Within ML-r²SCAN+rVV10 with HSE06 band edges, R-3 MgPdF6(0001) on P63mc ZnO(10-10) is found to have a valence-band offset (film minus the substrate) of -2.62 eV.

Within ML-r²SCAN+rVV10, CH6F6N3P (R-3m) is found to have an estimated VBM–CBM gap of 6.17 eV.

Cs3Zn2UO6 (C2/m) (at 300 K) was studied in ML-r²SCAN+rVV10, where its κL (isotopically pure) equals 1.91 W/(m K).

Within ML-HSE06 + spin-orbit coupling, MgS/GaAs0.9375Sb0.0625 on GaAs(001) (remark: this method failed a lab check) is found to have a valence-band offset (first layer minus the second layer) of -2.46 eV.